Task: estimate the ML-DFT-HSE06 result for Mg_{Cu} in CuSi2P3 (Cc, monoclinic) (remark: further charges may be stable).
Answer: transition level above valence band (+1/0) 0.9 eV